Machine-learning estimates, not calculations

- tetragonal ZrO2, vacancy-mediated Mn_Zr (V_Zr partner) [-1]: ML-r2SCAN kinetic barrier to long-range diffusion 3.3 eV
- GaP (F-43m), Sb on interstitial sites in charge state -1, zinc-blende: ML-predicted HSE06 migration enthalpy 0.92 eV